Estimated by a model fitted to DFT

{"formula": "polar orthorhombic HfO2", "case": "one Ca atom in place of a host Hf atom with Fe substituting for Hf as its nearest neighbour", "xc": "ML-HSE06", "remark": "shallow levels aren't counted", "-1/-2 thermodynamic level below the CBM [eV]": 4.68}
{"formula": "MgO", "sg": "Fm-3m", "case": "nearest-neighbor pair of a F atom at an interstitial site and a N atom occupying an O site", "xc": "estimated HSE06", "remark": "shallow levels aren't counted", "charge transition level (+3/+2) below the conduction band minimum [eV]": 6.09}
{"formula": "α-Al2O3", "case": "In on Al's site next to interstitial Ni", "xc": "ML-estimated HSE06", "remark": "shallow levels aren't counted", "E_C − ε(0/-1) [eV]": 0.88}
{"formula": "monoclinic ZrO2", "sg": "P21/c", "case": "Mo on Zr's site next to interstitial H", "xc": "ML-estimated HSE06", "remark": "shallow levels aren't counted", "-1/-2 transition level relative to the CBM (downward) [eV]": 0.47}
{"formula": "GaSb-I", "case": "nearest-neighbor pair of a V_Sb vacancy and Ag in place of one Ga atom", "xc": "ML-predicted HSE06", "remark": "shallow levels aren't counted", "transition level below conduction band (+1/0) [eV]": 0.58}
{"formula": "wurtzite AlN", "case": "nearest-neighbour pair of Mo at a site normally held by Al and the Sr-on-Al substitution", "xc": "estimated HSE06", "remark": "shallow levels aren't counted", "+2/+1 level below the conduction band minimum [eV]": 4.28}
{"formula": "bixbyite Y2O3", "case": "Cl_O-Si_Y pair", "xc": "surrogate HSE06", "remark": "shallow levels aren't counted", "transition level below conduction band (+4/+2) [eV]": 5.35}
{"formula": "wurtzite ZnO", "sg": "P63mc", "case": "F on the O site next to Hf at a Zn site", "xc": "ML-predicted HSE06", "remark": "shallow levels aren't counted", "ε(+3/+1) measured down from the conduction band edge [eV]": 0.21}
{"formula": "zinc-blende GaP", "sg": "F-43m", "case": "nearest-neighbor pair of a vacant P site and a vacant P site", "xc": "ML-estimated HSE06", "remark": "shallow levels aren't counted", "transition level below conduction band (0/-2) [eV]": 0.86}
{"formula": "bulk 2H-MoS2", "case": "complex of a Si atom occupying a Mo site and Sn on the Mo site", "xc": "ML-HSE06", "remark": "shallow levels aren't counted", "-1/-2 level below the conduction band minimum [eV]": 0.89}
{"formula": "zinc-blende AlAs", "case": "1NN complex of Ta occupying one Al site with a single Si atom replacing Al", "xc": "surrogate HSE06", "remark": "shallow levels aren't counted", "charge transition level (+2/+1) below the conduction band minimum [eV]": 1.1}
{"formula": "4H-SiC", "case": "one K atom in place of a host C atom immediately neighbouring interstitial Cr", "xc": "ML-HSE06", "remark": "shallow levels aren't counted", "distance of the +3/+2 level below the conduction band [eV]": 2.85}